Properties predicted by machine learning for real and hypothetical materials:

When orthorhombic Al2Ga4O9 in #66 is calculated with ML-r2SCAN+rVV10, the G is 97 GPa. We ran ML-r2SCAN on monoclinic Ta2WO8 in #8 and found that its average electron effective mass is 0.93 m_e. We ran ML-r2SCAN+U+rVV10 on orthorhombic Ba8CaCdGa2Ru2V2O24 in #25 and found that its estimated bandgap is 0.39 eV. We ran ML-r2SCAN on monoclinic CaLaMnNbO6 in #4 and found that its G is 64 GPa. We ran ML-HSE06 on monoclinic nickel(II) chlorate (Ni(ClO3)2) in #14 and found that its estimated bandgap is 4.80 eV. When the Cu3Au(111)/single-layer PbI2 contact is calculated with ML-r2SCAN+rVV10, the unrelaxed work of separation W_sep is 0.39 J/m2. We ran ML-r2SCAN on cubic Sc4Ru7As6 (211) in #229 and found that its work function Φ is 4.02 eV. We ran ML-r2SCAN+U+rVV10 on orthorhombic tellurium(II) bromide (TeBr2) in #63 and found that its G is 8.1 GPa.